Neural-network predictions for real and hypothetical materials (not first-principles results):

NiGa2In5Mg7 in P2/c, No. 13 by ML-DFT-r2SCAN → maximum spin moment within an atomic sphere 0.54 μ_B
MnTi5Y3Ba3O17 in Cm, No. 8 by ML-r2SCAN+U → maximum spin moment within an atomic sphere 4.03 μ_B
VCr2Rh3 in Cmmm by ML-DFT-r2SCAN → maximum spin moment within an atomic sphere 2.89 μ_B
Mn2CoHf in Pmmn, No. 59 by ML-DFT-r2SCAN → maximum spin moment within an atomic sphere 3.34 μ_B